Q: What does ML-PBEsol give for rhombohedral PtRu6Ni7Co5 (space group R3m, rhombohedral)?
A: The bulk modulus B0 is 272 GPa.

Q: What does ML-r²SCAN give for the Y–Se antisite pair in hexagonal Y2Se3O9 (space group P63/m, hexagonal) (charge: 0)?
A: The energy cost of swapping two nearby atoms is 2.97 eV.

Task: estimate the ML-r2SCAN+rVV10 result for rhombohedral Rh2Ca3 (space group R-3, rhombohedral).
Answer: modulus of elasticity in shear 20.0 GPa

Task: estimate the ML-r2SCAN+rVV10 with HSE06 band edges result for Ce(001) on AlF3(11−20).
Answer: Schottky barrier Φn 2.31 eV

Task: estimate the ML-r²SCAN result for Cr2TaNi (space group I4/mmm).
Answer: ΔHf 0.06 eV/atom

Task: estimate the ML-r2SCAN+rVV10 result for a neutral phosphorus monovacancy (VP) in orthorhombic N2H8PO3F (space group Pna21, orthorhombic) (P-rich limit).
Answer: formation energy E_f 9.19 eV

Task: estimate the ML-r²SCAN result for tetragonal Al2Fe2Tm(116) (space group I4/mmm, tetragonal).
Answer: specific surface energy 1.70 J m-2

Q: What does ML-r2SCAN+rVV10 give for amorphous As56Ge5S39 (remark: a learned potential made the glass)?
A: The elastic modulus is 18.8 GPa.

Task: estimate the ML-r²SCAN result for MgCdPtO4 (space group Imma).
Answer: effective hole mass 1.75 m₀

Task: estimate the ML-r2SCAN with HSE06 band edges result for the interface between HfNi2Ga and InAlAs2(001) (remark: this method failed a lab check).
Answer: Schottky barrier Φn 0.45 eV

Task: estimate the ML-r²SCAN result for monoclinic Ga3Pt7 (space group C2/m, monoclinic).
Answer: modulus of elasticity in shear 61 GPa

Task: estimate the ML-r2SCAN+rVV10 result for amorphous Ti60Ni30Ba10 oxide (remark: a learned potential made the glass).
Answer: elastic modulus 105 GPa